Predictions of a model fitted to DFT for real and hypothetical materials

ML-r²SCAN run on MnNH(11-20) surface (space group P6/m, No. 175), from the bulk band edges finished: E_vac − E_VBM = 4.09 eV
ML-r2SCAN+rVV10 run on NaBr(100) on top of TiAl3(112) (remark: this method failed a lab check) finished: work per unit area to separate the interface into two free surfaces = 0.44 J/m2